Estimated by a model fitted to DFT

## trigonal Ni₂In₃ (0001)/cubic LaZn (110) interface
surrogate r2SCAN+rVV10 results
interface separation energy: 2.21 J/m^2

## I41/amd YSi2(103) on Fm-3m ZrC(100)
surrogate r2SCAN+rVV10 results
interface separation energy: 1.97 J/m^2

## interface between La (111) and N-terminated tungsten carbide-structured TaN (0001)
surrogate r2SCAN+rVV10 results
remark: this method has passed no lab check, and failed one on pairs that react
work of interfacial separation per unit area: 5.23 J/m^2

## cubic CoSi (100)/tetragonal V₅Si₃ (110) interface
surrogate r2SCAN+rVV10 results
interface separation energy: 3.97 J/m^2